Surrogate-model predictions

monoclinic HfO2, B-Ta pair (BHf–TaHf)
functional: surrogate HSE
E_b (energy released on pairing) for B(Hf)⁻¹ + Ta(Hf)⁰ ⇌ (B(Hf)–Ta(Hf))⁻¹: 0.32 eV